* amorphous Ti75Sn16Se9: ML-r²SCAN with HSE06's shift (remark: a learned potential made the glass; this method failed a lab check) estimated optical gap E_opt from Tauc extrapolation 2.68 eV
* interface of In0.6875Ga0.3125As0.6875Sb0.3125 with InAs grown on GaSb(001): ML-HSE06+SOC (remark: this method failed a lab check) valence band offset (In0.6875Ga0.3125As0.6875Sb0.3125 relative to InAs) 0.28 eV
* BaLa2ZnS5 (I4/mcm), Zn vacancy, in the growth that favours it most: ML-r²SCAN with HSE06 band edges (remark: further charges may be stable) formation energy with the Fermi level at midgap 0.62 eV
* crystalline Ni3Tc deposited on amorphous ZrO2: ML-DFT (r2SCAN) (remark: a learned potential made the glass) unrelaxed W_sep 1.92 J/m²
* interface of Ba0.5Sr0.5TiO3 with LaScO3 grown on BiAl0.5Y0.5O3(001): an ML model of a dielectric-dependent hybrid+SOC (remark: this method failed a lab check) conduction band offset (LaScO3 relative to Ba0.5Sr0.5TiO3) 2.70 eV
* CoIr on amorphous HfSiO4: ML-DFT (r2SCAN) (remark: a learned potential made the glass) unrelaxed W_sep 1.09 J/m²
* As2Pt (Fd-3m, #227): ML-r²SCAN+rVV10 shear modulus 70 GPa
* amorphous (ZnO)0.656(SnO2)0.286(Ga2O3)0.058: ML-r²SCAN+rVV10 (remark: a learned potential made the glass) energy of formation -1.68 eV per atom
* La5Y2ErO12 (R3, #146): ML-DFT (PBEsol) bulk modulus K 124 GPa
* crystalline CoZrN2 deposited on amorphous ZrO2: ML-DFT (r2SCAN) (remark: a learned potential made the glass) unrelaxed W_sep 2.42 J/m²
* Cu2WTe4 (I-42m, #121): ML-hybrid DFT (HSE06) ion-clamped dielectric constant 9.6
* MgRuOsSi2 (I-4m2, #119), (107)-oriented surface: ML-DFT (r2SCAN) work function φ 4.53 eV
* amorphous Ga12Ge9Se79: ML-r²SCAN+D3 (remark: a learned potential made the glass) estimated Eg excluding tail states 1.47 eV
* I-42m Zr3GeO8(103) on Fm-3m PbTe(100): ML-r²SCAN+rVV10 with HSE06 band edges valence band offset (Zr3GeO8 relative to PbTe) -3.20 eV
* interface of In0.125Ga0.875As with In0.25Al0.75As0.25P0.75 grown on InP(001): ML-HSE06+SOC (remark: this method failed a lab check) conduction band offset (In0.25Al0.75As0.25P0.75 relative to In0.125Ga0.875As) 0.40 eV
* NaTl7U2O10 (P2/m), (10-2) surface, from the bulk band edges: ML-DFT (r2SCAN) ionization potential 4.79 eV